Surrogate-model predictions

litharge-type SnO, Cd_Sn-Ga_Sn complex by ML-predicted HSE06 → E_B (neutral) 0.13 eV
alpha-quartz SiO2 [P3221], Al_Si-Ba_Si complex by ML-predicted HSE06 (remark: shallow levels aren't counted) → -2/-3 charge-state transition energy above the VBM 4.79 eV
β-Si3N4, Sr substituting for Si paired with a Be_i interstitial by ML-estimated HSE06 → E_B (neutral) 6.93 eV
AlN [P63mc], Y migration by the interstitial mechanism, wurtzite, charge +1 by surrogate HSE06 → migration barrier 1.14 eV
bixbyite Y2O3, N on O's site next to Nb on Y's site by ML-predicted HSE06 (remark: shallow levels aren't counted) → transition level above valence band (+2/+1) 1.4 eV
α-Al2O3, Cu_i-Na_i complex by surrogate HSE06 → binding energy at E_F = mid-gap -0.14 eV
zinc-blende ZnS, interstitial Ti carrying total charge +2 by ML-estimated r2SCAN → migration barrier 1.2 eV
fluorite CeO2, substitutional sodium on the cerium sublattice paired with a scandium atom occupying a cerium site by ML-HSE06 → reaction energy gain for Na_Ce(0) + Sc_Ce(0) → Na_Ce–Sc_Ce(0) 1.07 eV